# Properties predicted by machine learning for known or invented materials

We ran ML-HSE06 + spin-orbit coupling on Si0.9375Sn0.0625/Si0.71875Ge0.28125 on Si0.875Sn0.125(001) (remark: this method failed a lab check) and found that its Ec(Si0.71875Ge0.28125) - Ec(Si0.9375Sn0.0625) is 0.09 eV.

We ran ML-HSE06 + spin-orbit coupling on a Cd0.5625Mg0.4375S0.5Se0.5/In0.5625Al0.4375As0.75Sb0.25 heterostructure (substrate: InP(110)) (remark: this method failed a lab check) and found that its Ec(In0.5625Al0.4375As0.75Sb0.25) - Ec(Cd0.5625Mg0.4375S0.5Se0.5) is 0.20 eV.

When an AlAsSb (Sb content 68.75%)/InAs0.1875P0.5Sb0.3125 heterostructure (substrate: Al0.3125Ga0.6875Sb(110)) is calculated with ML-HSE06 + spin-orbit coupling (remark: this method failed a lab check), the Ec(InAs0.1875P0.5Sb0.3125) - Ec(AlAs0.3125Sb0.6875) is -0.98 eV.

When GaAs/GaAs0.625P0.375 on GaAs(110) is calculated with ML-HSE06 + spin-orbit coupling (remark: this method failed a lab check), the Ec(GaAs0.625P0.375) - Ec(GaAs) is 0.12 eV.